Every entry in this file is a machine-learned estimate of what the listed functional would return, not a calculated or measured result. Some random noise has been added.

As for a complex of a Ta interstitial defect and a Zr interstitial defect in 2H-AlN, the E_bind for neutral pair from neutral constituents (positive = bound) with estimated HSE06 hybrid DFT comes out at 1.6 eV.
[estimated HSE06 hybrid DFT] The defect-pair binding energy (all species neutral, positive for attraction) for the nickel-on-W substitution next to hafnium occupying one W site in ML WS$_{2}$ is about 0.97 eV.
If estimated HSE06 hybrid DFT is used for the Bi–S complex (Bi(Ga)–S(As)) in cubic GaAs, the resulting binding energy (positive if they attract) (between neutral defects) is 1.6 eV.
With the estimated r2SCAN+rVV10 functional, the film-substrate work of separation (including relaxation, with the impurity remaining on the surface where it is more stable) for Tl(0001) on CoSi(001) (FeSi structure) with 11.5 atoms/nm² of oxygen trapped beneath the film (remark: this method has passed no lab check, and failed one on pairs that react) works out to 1.3 J/m2.
For reference, the estimated r2SCAN meta-GGA segregation energy for the Sn_Si substitutional defect at the interface that SiGe(001) forms with LaSi (FeB type) (remark: an idealized interface) is -0.8 eV.
Property: energy of segregation (dopant at the optimal interface site minus dopant in the semiconductor); system: the Cr_i defect where Cu$_{2}$As meets Si(001) (remark: an idealized interface); estimated r2SCAN meta-GGA value: about -1.0 eV.
For reference, the estimated r2SCAN meta-GGA interfacial work of separation for LiTaO$_{3}$(11$\bar{2}$0) (lithium niobate structure) coated with TiN(001), with nitrogen at a coverage of 0.17 ML at the boundary (remark: not checked against measurements) is 2.1 J/m2.
For the bulk-to-interface transfer energy (dopant energy at the best interface site minus that in the semiconductor) for one hafnium atom in an interstitial position in the interfacial region of Cd (hcp)/SiGe(110) (remark: an idealized interface), the estimated r2SCAN meta-GGA value is -2.5 eV.
Estimated HSE06 hybrid DFT | the complex formed by tellurium on a lattice site and an interstitial copper atom in silicon (Si) | complex binding energy for neutral pair from neutral constituents (positive means attraction) | 0.3 eV
Going by estimated r2SCAN meta-GGA, the minimum segregation energy (interface minus semiconductor interior, at the most favourable site) for an extra iron atom between lattice sites where Eu meets SiGe(001) (remark: an idealized interface) should be about -2.33 eV.
Q: What is the estimated HSE06 hybrid DFT total binding energy (neutral cluster relative to all its separate neutral parts, positive if bound) for a monovacancy with two Mg and two Sn substituted in its first shell in germanium? A: 3.7 eV.
The estimated HSE06 hybrid DFT number for the E_bind (energy released on pairing) for neutral pair from neutral constituents of a vacancy of Y next to In on Y's site in cubic Y2O3 (Ia-3) is -0.66 eV.
What does estimated r2SCAN meta-GGA give for the solute segregation energy (energy with the dopant at its preferred interface site less that with it in the semiconductor) of the LaSi/Ge(110) interface with an extra copper atom between lattice sites (remark: an idealized interface)? -2.10 eV.
